Surrogate-model predictions

Compound; Functional; Work of separation [J/m²]
tetragonal Ga₂AsP(100) [zincblende (110)]/cubic ZnSe(110) stack; ML-r2SCAN+rVV10; 1.51
B3 AlSb(110)/PuBr3-type DyCl₃(001) stack; ML-r2SCAN+rVV10; 0.3